Predictions of a model fitted to DFT (not first-principles results).

We ran ML-r2SCAN on VPaSiO7 (P2_13) and found that its mean linear CTE at 300 K is 2.8 ppm/K. We ran ML-r2SCAN on USm2S5 (P-1) and found that its K_0 is 70 GPa.